Output of a DFT surrogate for real and hypothetical materials (not simulated directly)

* Cs$_{3}$LaAc$_{2}$Se$_{6}$ (C2/m): ML-r²SCAN shifted to the HSE06 gap + spin-orbit coupling direct absorption onset at α = 10 μm⁻¹ 3.44 eV
* Sc$_{3}$MoF$_{6}$ (P-31c): ML-r²SCAN+rVV10 shifted to the HSE06 gap direct absorption onset at α = 10 μm⁻¹ 1.79 eV
* C$_{7}$H$_{7}$NO$_{2}$ (P2$_{1}$): ML-r²SCAN+rVV10 shifted to the HSE06 gap direct absorption onset at α = 10 μm⁻¹ 4.52 eV
* Ag5GaS4 (C2/m): ML-r²SCAN shifted to the HSE06 gap direct absorption onset at α = 10 μm⁻¹ 2.37 eV
* BaSr$_{4}$Te$_{5}$ (C2/m): ML-r²SCAN shifted to the HSE06 gap direct absorption onset at α = 10 μm⁻¹ 3.27 eV
* B$_{12}$H$_{32}$N$_{2}$O$_{20}$P$_{4}$Zr$_{6}$ (P-1): ML-r²SCAN+rVV10 shifted to the HSE06 gap direct absorption onset at α = 10 μm⁻¹ 4.99 eV
* Rb2Al5CuSi3O16 (P-1): ML-r²SCAN shifted to the HSE06 gap direct absorption onset at α = 10 μm⁻¹ 3.65 eV
* La3ScSe6 (P21/c): ML-r²SCAN+rVV10 shifted to the HSE06 gap direct absorption onset at α = 10 μm⁻¹ 2.90 eV
* C$_{22}$Ga$_{32}$FeO$_{4}$V$_{2}$S$_{4}$ (P-1): ML-r²SCAN+rVV10 shifted to the HSE06 gap direct absorption onset at α = 10 μm⁻¹ 2.63 eV
* Na6CuB4O10 (Pmn2_1, No. 31): ML-r²SCAN shifted to the HSE06 gap direct absorption onset at α = 10 μm⁻¹ 5.55 eV
* K2FeP2O6 (C2/m): ML-r²SCAN+U shifted to the HSE06 gap direct absorption onset at α = 10 μm⁻¹ 6.29 eV
* Ba$_{3}$SnCl$_{8}$ (I4/mmm): ML-r²SCAN+rVV10 shifted to the HSE06 gap direct absorption onset at α = 10 μm⁻¹ 5.09 eV
* Ge$_{24}$H$_{36}$N$_{2}$O$_{4}$S$_{2}$ (P-1): ML-r²SCAN+rVV10 shifted to the HSE06 gap direct absorption onset at α = 10 μm⁻¹ 3.05 eV
* CaSiCO$_{5}$ (P2$_{1}$/c): ML-r²SCAN+U shifted to the HSE06 gap direct absorption onset at α = 10 μm⁻¹ 8.40 eV
* Rb12Tm4Si7GeS28 (P21/c): ML-r²SCAN shifted to the HSE06 gap direct absorption onset at α = 10 μm⁻¹ 4.31 eV
* Al$_{2}$BPN$_{4}$ (I-4): ML-r²SCAN shifted to the HSE06 gap direct absorption onset at α = 10 μm⁻¹ 4.70 eV
* Mg(NH$_{3}$)$_{2}$C$_{2}$O$_{4}$ (C2/c): ML-r²SCAN+U+rVV10 shifted to the HSE06 gap direct absorption onset at α = 10 μm⁻¹ 7.45 eV
* AuAlS2 (Pccm): ML-r²SCAN+rVV10 shifted to the HSE06 gap direct absorption onset at α = 10 μm⁻¹ 3.39 eV
* Fe$_{4}$SiO$_{8}$ (C2/m): ML-r²SCAN+U shifted to the HSE06 gap direct absorption onset at α = 10 μm⁻¹ 3.85 eV
* C$_{11}$H$_{14}$ClBr$_{3}$O$_{3}$Mo (P-1): ML-r²SCAN+rVV10 shifted to the HSE06 gap direct absorption onset at α = 10 μm⁻¹ 3.16 eV
* Cs2CoGeO4 (Cmc21): ML-r²SCAN+U shifted to the HSE06 gap direct absorption onset at α = 10 μm⁻¹ 5.35 eV
* V$_{15}$O$_{28}$ (P-1): ML-r²SCAN+U shifted to the HSE06 gap direct absorption onset at α = 10 μm⁻¹ 1.37 eV
* Zn2CrMoO8 (I-4): ML-r²SCAN shifted to the HSE06 gap direct absorption onset at α = 10 μm⁻¹ 3.67 eV
* FrK$_{2}$F$_{3}$ (Immm): ML-r²SCAN shifted to the HSE06 gap direct absorption onset at α = 10 μm⁻¹ 8.26 eV